Surrogate-model predictions

MoP2(021) [Cmc21]/PtIn2(111) [Fm-3m] was studied in ML-r²SCAN+rVV10, where its work of separation equals 1.66 J/m².
Within ML-r²SCAN+rVV10, Pt(111) on Ti2N(101) (anti-rutile structure) (remark: this method has passed no lab check, and failed one on pairs that react) is found to have a work of separation of 4.55 J/m².